Output of a DFT surrogate for known or invented materials:

With ML-r²SCAN, we obtain for Ir$_{2}$CuW in I-4m2 a Debye temperature θ$_{D}$ of 374 K. Calculations on La2IrCo in P-3m1 with ML-r²SCAN yield a Debye temperature θ$_{D}$ of 169 K. Calculations on Al$_{4}$Sc$_{5}$Y in P4/mmm with ML-r²SCAN yield a Debye temperature θ$_{D}$ of 419 K. With ML-r²SCAN, we obtain for Ga$_{3}$Au$_{2}$RuMg$_{3}$ in P-62m a Debye temperature θ$_{D}$ of 283 K. With ML-r²SCAN, we obtain for Co$_{4}$La$_{2}$SbAs$_{3}$ in P-4m2 a Debye temperature θ$_{D}$ of 356 K. With ML-r2SCAN+U, we obtain for Ba$_{2}$CoC$_{2}$O$_{6}$ in C2/m a Debye temperature θ$_{D}$ of 339 K. With ML-r²SCAN, we obtain for ZnCa$_{2}$Ge$_{3}$ in P6$_{3}$/mmc a Debye temperature θ$_{D}$ of 348 K. Calculations on Al$_{2}$Pt$_{3}$Ge$_{2}$ in Immm with ML-r²SCAN yield a Debye temperature θ$_{D}$ of 267 K.